trigonal Na6OSe2 [P-3m1, trigonal] by ML-r2SCAN → bulk modulus B 31.8 GPa
orthorhombic HfO2 [Pbca, orthorhombic], Nb substituting for Hf by ML-HSE06 (remark: further charges may be stable) → (0/-) thermodynamic transition level above the valence band edge 4.34 eV
monolayer SnSe2 on Co(0001) by ML-r²SCAN+rVV10 with HSE06 band edges (remark: this method failed a lab check) → n-type barrier height 0.12 eV
a-Ge2In2O7 deposited on InGaAs2 by ML-r²SCAN with hybrid band edges, after melting in r²SCAN (remark: this method failed a lab check) → CBO (Ge2In2O7 relative to InGaAs2) 0.30 eV
orthorhombic BaSrP2O7 [Pnma, orthorhombic] by ML-r2SCAN → electron band mass 0.51 m0
monoclinic Hf12Zr7Sc2As14N7 [C2/m, monoclinic] by ML-r2SCAN → bulk modulus B 152 GPa
monoclinic BaSr(SeO3)2 [P2_1/c, monoclinic], (010) facet by ML-r²SCAN+rVV10 → IP 6.10 eV
RbCN3 [P-1] by ML-HSE06 → ε(0) 4.95